Surrogate-model predictions

Crystal	Case	Theory	Remark	Transition level above valence band (+2/+1) [eV]
MgO	(As_Mg + F_i) complex	estimated HSE06	shallow levels aren't counted	2.51